Estimates, from a fitted model

compound | ML-estimated enthalpy of formation from the elements [eV atom⁻¹]
GaBa [Fd$\bar{3}$m]: -0.44
TlHF2: -1.7
Ag$_4$GeS$_4$: -0.25
Zn$_{11}$Sm: -0.24
Zn$_2$N$_6$ [P2$_1$/c]: 0.42
Cr$_2$SO$_6$: -1.9
Cu$_3$S$_2$: -0.27
KTe$_2$F$_5$: -2.0
Al$_2$Ni: -0.47
CaNa12Lu2O6: -1.5
BiNiO$_5$V: -1.8
Ce6CoO14Se2: -2.9
Fe2BGe3: -0.14
K2H2Ru2O5: -1.3
Sr4Sc2SiF18: -4.1
ZrMnCo3Au3: -0.24
CsBrF4: -1.7
MgSe$_2$: -1.0
CoCa$_4$Si$_2$O$_9$: -3.1
Ga$_3$Mg$_5$F$_{19}$: -3.5
WZnSe$_4$: -0.45
Li7PS6: -1.3
N4O7: -0.07
CoSn7: -0.08
Hf4In: -0.21
Cu$_{0.92}$Fe$_{1.9665}$Ca$_{0.1035}$S$_4$: -0.57
Ca0.4Y0.03F2.6: -1.8
SnCr$_2$O$_4$ [Pnma]: -2.1
Mn$_{0.1}$Zn$_{0.9}$F$_2$: -2.7
Pt$_5$Ni: -0.02
Ho$_5$Sb$_3$: -1.1
Gd5Sn3: -0.8